Machine-learning estimates for materials that may not exist:

Ti-Rh-Ga compound TiRh5Ga4 (P1) / ML-r²SCAN / sunlight absorbed by an opaque piece: 47 %
cadmium thiogallate (I-4), P substituting for S / ML-r²SCAN, against HSE06's band edges / defect's deepest level, from the nearer band edge: 1.5 eV
C6H3BrF5N (R-3m) / ML-r²SCAN + SOC / r2SCAN gap with the coupling: 4.1 eV
YAl3Ga9AsO22 (Pm) / ML-r²SCAN / minimum lattice thermal conductivity: 1.8 W/(m K)
nickel platinum germanide NiPtGe2 (P21/m) / ML-r²SCAN / resistivity times mean free path: 15 ×10⁻¹⁶ Ω m²
scandium gallium silicide Sc4GaSi3 (Pmm2) / ML-r²SCAN / rms Fermi velocity: 3.9 ×10⁵ m/s
Sr2MgP2 (Cmc21), at 300 K / ML-r²SCAN+rVV10 / lattice thermal diffusivity: 2.4 mm²/s
Sr3ThZr2Ta6O24 (P1) / ML-r²SCAN / r2SCAN gap without the coupling: 3.7 eV
RhCuGe (P4/nmm) / ML-r²SCAN / elastic constant (C12): 158 GPa
Cu-Pd-Al compound Cu2PdAl3 (P4/mmm) / ML-r²SCAN / elastic constant (C12): 134 GPa
yttrium cobalt gallium germanide Y3CoGa3Ge2 (P-62m) / ML-r²SCAN / reflectance (550 nm): 51 %
Ta-Co-Ga compound Ta2CoGa3 (Pn-3) / ML-r²SCAN / absorption of a small sphere in water (400 to 700 nm): 12 μm²/μm³
scandium aluminum gallium silicide Sc7AlGa5Si21 (P31m) / ML-r²SCAN / resistivity times mean free path along best axis: 22 ×10⁻¹⁶ Ω m²
copper nickel oxide CuNiO2 (Cmmm) / ML-r²SCAN+U / largest atomic moment: 1.6 μB
CsTaTeO6 (P4122) / ML-r²SCAN / density: 6.6 g/cm³
aluminum iridium vanadium oxide Al7IrVO8 (F-43m) / ML-r²SCAN+U and HSE06 / largest longitudinal e: 0.3 C/m²